Surrogate-model predictions

estimated HSE06 predicts that a La–F defect pair (La_C–Fᵢ) in diamond (carbon) has a complex binding energy (positive means attraction) for La_C²⁺ + Fᵢ⁻ -> (La_C–Fᵢ)⁺ of 3.84 eV.
ML-estimated HSE06 gives Sc on Hf's site next to interstitial Cr in monoclinic HfO2 (P21/c) (remark: shallow levels aren't counted) a trap level Et − Ev (0/-) of 4.06 eV.
estimated HSE06 predicts that In on Si's site next to interstitial Mn in HfSiO4 (I41/amd) has a complex binding energy (positive means attraction) for n-type limit, EF = Ec of -0.1 eV.
ML-predicted HSE06 predicts that B on C's site next to Ba on Si's site in 3C-SiC (F-43m) has a complex binding energy (positive means attraction) for B_C⁻ + Ba_Si⁻ -> (B_C–Ba_Si)²⁻ of 0.4 eV.
ML-r2SCAN predicts that S hopping between interstitial positions in zinc monoselenide (F4̄3m) (zinc-blende, +2 charge state) has a migration barrier of 0.79 eV.
surrogate r2SCAN predicts that O hopping between interstitial positions in trisilicon tetranitride (P6₃/m) (β-phase, +2 charge state) has a migration barrier of 1.2 eV.
surrogate HSE06 gives a Mg–S defect pair (MgIn–SO) in bixbyite diindium trioxide (remark: shallow levels aren't counted) a trap level Et − Ev (5+/3+) of 1.1 eV.
ML-estimated HSE06 gives a Re–vacancy defect pair (ReGa–VGa) in β-gallium sesquioxide a complex binding energy (positive means attraction) for Re_Ga²⁺ + V_Ga⁻ -> (Re_Ga–V_Ga)⁺ of 2.63 eV.
surrogate HSE06 predicts that a C–Te defect pair (CO–TeO) in bixbyite yttrium sesquioxide has a complex binding energy (positive means attraction) for C_O⁶⁺ + Te_O²⁺ -> (C_O–Te_O)⁸⁺ of -1.3 eV.
surrogate HSE06 gives a Sr–Cu defect pair (Sr_Al–Cuᵢ) in α-aluminum(III) oxide (R3̄c) a complex binding energy (positive means attraction) for neutral defects of 7.29 eV.
ML-estimated r2SCAN gives Sb hopping between interstitial positions in yttrium(III) fluoride (Pnma) (orthorhombic, +5 charge state) a migration barrier of 2.34 eV.
estimated HSE06 predicts that interstitial Co next to interstitial vanadium (V, which isn't a vacancy) in monoclinic ZrO2 (P21/c) has a complex binding energy (positive means attraction) for Coᵢ⁺ + vanadiumᵢ²⁺ -> (Coᵢ–vanadiumᵢ)³⁺ of -0.11 eV.
ML-predicted HSE06 gives migration of the O_As–V_As pair in aluminium arsenide (F4̄3m) (zinc-blende, +2 charge state) a migration barrier of 2.56 eV.
ML-HSE06 gives an Ag–H defect pair (Ag_Al–Hᵢ) in w-aluminium nitride a complex binding energy (positive means attraction) for Ag_Al⁻ + Hᵢ⁺ -> (Ag_Al–Hᵢ)⁰ of 1.52 eV.
estimated HSE06 gives a Li–O defect pair (Liᵢ–Oᵢ) in α-quartz silicon(IV) oxide (P3₂21) a complex binding energy (positive means attraction) for n-type limit, EF = Ec of 1.01 eV.
ML-estimated HSE06 gives a Hf–Fe defect pair (Hf_La–Feᵢ) in A-type lanthanum sesquioxide a complex binding energy (positive means attraction) for n-type limit, EF = Ec of 0.56 eV.
ML-predicted HSE06 gives a Pt–Cl defect pair (Pt_Si–Clᵢ) in diamond cubic elemental silicon a complex binding energy (positive means attraction) for neutral defects of 1.46 eV.
surrogate HSE06 gives a F–vacancy defect pair (FP–VGa) in 3C-gallium monophosphide (remark: shallow levels aren't counted) a trap depth Ec − Et (0/-) of 1.59 eV.
ML-HSE06 gives a Na–P defect pair (NaGa–PN) in wurtzite gallium mononitride (P6₃mc) (remark: shallow levels aren't counted) a trap level Et − Ev (0/-) of 1.18 eV.
ML-estimated HSE06 gives a Ga–S defect pair (GaP–SP) in cubic indium monophosphide (F4̄3m) a complex binding energy (positive means attraction) for n-type limit, EF = Ec of 0.55 eV.
estimated HSE06 predicts that an Au–Cu defect pair (Au_Ge–Cuᵢ) in zinc blende Si₀.₅Ge₀.₅ (chemically ordered alloy) (remark: shallow levels aren't counted) has a trap level Et − Ev (+/0) of 0.1 eV.
ML-estimated HSE06 gives Ti on Cu's site next to interstitial Na in Cu2O (Pn-3m) a complex binding energy (positive means attraction) for n-type limit, EF = Ec of 0.72 eV.
ML-HSE06 predicts that a W–F defect pair (W_Sr–Fᵢ) in tetragonal strontium titanium trioxide (I4/mcm) (remark: shallow levels aren't counted) has a trap depth Ec − Et (2+/+) of 1.14 eV.
ML-HSE06 predicts that an Ag–Sr defect pair (AgZn–SrZn) in indium gallium zinc oxide (P2/m) (chemically ordered alloy) has a complex binding energy (positive means attraction) for EF = Ev + Eg/2 of 0.08 eV.